ML estimates:

In3Ga3As2O6 (Pm, monoclinic) by ML-r2SCAN+rVV10 → density 5.8 g/cc
BaAc2GeS2 (P6_3/mmc, hexagonal) by ML-r2SCAN+rVV10 → density 6.3 g/cc
Ba2GeSN2 (Cmc21) by ML-HSE06+D3 → density 5.4 g/cc
CaAcAlTiSe6 (P4/nmm) by ML-DFT-r2SCAN → density 5.2 g/cc
IrTiGa2 (P4/mmm, tetragonal) by ML-DFT-r2SCAN → density 11 g/cc
Ho6In4Sn4Se9O46 (C2, monoclinic) by ML-r2SCAN+rVV10 → density 6.4 g/cc
Ca2Au3Ga (Fmmm, orthorhombic) by ML-DFT-r2SCAN → density 9 g/cc
BaScIn4Fe2Mo2C4 (P6_3mc, hexagonal) by ML-DFT-r2SCAN → density 6.9 g/cc